# Neural-network predictions for real and hypothetical materials (not simulated directly)

- Ta5Si3 deposited on SiGe(110): ML-r²SCAN with HSE06 band edges (remark: this method failed a lab check) electron barrier height 0.64 eV
- melt-quenched amorphous Bi2O3: ML-r²SCAN+rVV10 (remark: a learned potential made the glass) Young's modulus 39.2 GPa
- monoclinic Sc2ON (C2/c, no. 15), neutral O monovacancy, O-rich: ML-r2SCAN meta-GGA energy of formation 6.50 eV
- tetragonal LiHg2AlS4 (I-4, no. 82), at 300 K: ML-r2SCAN meta-GGA κL (isotopically pure) 0.87 W m-1 K-1
- monoclinic AgCo2WO6 (C2/c, no. 15), neutral Co monovacancy, Co-rich: ML-r2SCAN meta-GGA energy of formation 2.62 eV
- HfC (P-6m2), C migration by the vacancy mechanism, path: the easiest: ML-r²SCAN on a learned potential's paths migration energy ΔEm 3.95 eV
- trigonal La3Y21Ga14Pd8W2 (P3m1, no. 156): ML-r2SCAN meta-GGA predicted bandgap 0.00 eV
- CuNpS2 (P63mc): ML-r2SCAN meta-GGA bulk modulus 80 GPa
- orthorhombic NdTaO4 (neodymium tantalate) (I222, no. 23): ML-r²SCAN, quasi-harmonic to first order r²SCAN orientation-averaged coefficient of linear thermal expansion at 300 K 9.5 ppm/K
- trigonal Co2AlSi2(01-11) on top of tetragonal TiAl(101): ML-r²SCAN+rVV10 (remark: this method failed a lab check) interface separation energy 3.34 J m⁻²
- monoclinic NiAlI5 (C2/c, no. 15): ML-DD-r²SCANH with spin-orbit coupling predicted bandgap 2.98 eV
- monoclinic TiNb2MoO10 (P21, no. 4): ML-r2SCAN meta-GGA conduction-band effective mass 1.20 m_0
- monoclinic Y2Co3Ag2(31-1) surface (C2/m, no. 12): ML-r2SCAN meta-GGA surface formation energy 1.26 J m⁻²
- amorphous Ca59B41 oxynitride with 39% N: ML-r²SCAN with HSE06's shift (remark: a learned potential made the glass; this method failed a lab check) predicted Tauc gap 4.27 eV
- ZnO/In0.375Al0.1875Ga0.4375N heterojunction, (10−10) orientation, at the in-plane lattice constant of ZnO: ML-HSE06 with spin–orbit coupling (remark: this method failed a lab check) conduction band offset ΔEc (positive if lower in ZnO) -0.34 eV
- amorphous La39Sc34Hf27 oxynitride with 46% N: ML-r2SCAN meta-GGA (remark: a learned potential made the glass) εs 25.1
- rhombohedral Bi2ScYO6 (R3, no. 146), at 300 K: ML-r2SCAN meta-GGA κL (isotopically pure) 2.29 W m-1 K-1
- R-3 BaSnF6(11-20) on F-43m GaSb(100): ML-r²SCAN+rVV10 (remark: this method failed a lab check) interface separation energy 0.31 J m⁻²
- hexagonal InN(11-20) on top of orthorhombic MoO3(100): ML-r²SCAN+rVV10 (remark: this method failed a lab check) interface separation energy 0.46 J m⁻²
- melt-quenched amorphous Al0.41Ta0.4Sr0.12Si0.07O1.875: ML-r2SCAN meta-GGA (remark: a learned potential made the glass) energy of formation (E_form) -3.09 eV/atom
- amorphous Ge45Sn33Nb22 oxide: ML-r²SCAN+rVV10 (remark: a learned potential made the glass) material density 4.82 g/cm3
- amorphous As64Sr20Ti16 oxynitride with 7% N: ML-r2SCAN meta-GGA (remark: a learned potential made the glass) energy of formation (E_form) -2.24 eV/atom
- Al16Sn4Se21S7 (Pmn21): ML-DD-r²SCANH with spin-orbit coupling predicted bandgap 3.31 eV
- Ca2SiO4 (Fd-3m): ML-r2SCAN meta-GGA static dielectric constant κ 10.9